Q: What does ML-r²SCAN give for Sn3Zr5Sb (space group P6_3/mcm)?
A: The plasma frequency is 2.57 eV.

Q: What does ML-r²SCAN give for SrSc2Ga3 (space group P4/mmm)?
A: The plasma frequency is 3.78 eV.

Q: What does ML-r²SCAN give for W3Pd4Ga3EuSm (space group P6/mmm)?
A: The plasma frequency is 3.33 eV.

Task: estimate the ML-r²SCAN result for Sc3Sb2Se (space group P-3m1).
Answer: plasma frequency 3.45 eV

Q: What does ML-r²SCAN give for IrSn2AlTi2 (space group Cmcm)?
A: The plasma frequency is 2.36 eV.

Q: What does ML-r2SCAN+rVV10 give for La10Bi3Rh3C2 (space group P-43m)?
A: The plasma frequency is 1.45 eV.

Task: estimate the ML-r²SCAN result for Ti6MoN (space group Cmmm).
Answer: plasma frequency 2.70 eV

Q: What does ML-r²SCAN give for RhRuNAs (space group Pmmm)?
A: The plasma frequency is 4.79 eV.

Q: What does ML-r²SCAN give for Cu4Tb3Si4 (space group Immm)?
A: The plasma frequency is 3.26 eV.

Q: What does ML-r2SCAN, from the Fermi surface give for ZnPd (space group Cmcm)?
A: The mean plasma frequency is 7.05 eV.

Task: estimate the ML-r²SCAN result for Pd3IrNi4Zr4Mg5 (space group Pm).
Answer: plasma frequency 3.09 eV

Q: What does ML-r²SCAN give for Tc3Fe2Sc3Ge2B6 (space group P3m1)?
A: The plasma frequency is 1.91 eV.